ML estimates:

ZnS2O6F2 (P-3)
functional: ML-r2SCAN+rVV10
hole density-of-states effective mass: 10.3 m₀

LaBi(CO3)2 (C2/c)
functional: ML-r2SCAN meta-GGA
hole density-of-states effective mass: 4.8 m₀

K2Ba3V2O7Cl4 (C2/m)
functional: ML-r2SCAN meta-GGA
hole density-of-states effective mass: 7.9 m₀

MgGe3Br8 (R-3m)
functional: ML-r2SCAN+U+rVV10
hole density-of-states effective mass: 5.3 m₀

Zn2P2S7 (Amm2)
functional: ML-r2SCAN+rVV10
hole density-of-states effective mass: 1.79 m₀

C4SBr4 (Pc)
functional: ML-r2SCAN+rVV10
hole density-of-states effective mass: 6.7 m₀

ZnCoBi4S8 (F-43m)
functional: ML-r2SCAN meta-GGA
hole density-of-states effective mass: 2.96 m₀

PtRuCl6 (P-31m)
functional: ML-r2SCAN+rVV10
hole density-of-states effective mass: 9.4 m₀

Li4FeSbTe2O12 (P1)
functional: ML-r2SCAN+U
hole density-of-states effective mass: 5.1 m₀

Mg2Bi2O7 (Imma)
functional: ML-r2SCAN meta-GGA
hole density-of-states effective mass: 5.9 m₀

Ba2EuNi2NbO8 (I4/mcm)
functional: ML-r2SCAN meta-GGA
hole density-of-states effective mass: 2.57 m₀

potassium tetrabromogallate (KGaBr4) (Pnna)
functional: ML-r2SCAN+rVV10
hole density-of-states effective mass: 6.2 m₀